# Neural-network predictions

Calculations on I4/mmm VNi3(101) on P4mm PbTiO3(100) with ML-r2SCAN+rVV10 (remark: this method failed a lab check) yield an ideal work of separation (W_sep) of 3.00 J/m².
With ML-r2SCAN+rVV10, we obtain for MgS(100) with a PrOCl(001) overlayer (remark: this method failed a lab check) an ideal work of separation (W_sep) of 0.44 J/m².
Calculations on PbBrF(001) with a Ba3In2O6(001) overlayer with ML-r2SCAN+rVV10 (remark: this method failed a lab check) yield an ideal work of separation (W_sep) of 0.35 J/m².
Calculations on hexagonal MoTe2(0001) with a PbZrO3(001) overlayer with ML-r2SCAN+rVV10 (remark: this method failed a lab check) yield an ideal work of separation (W_sep) of 0.47 J/m².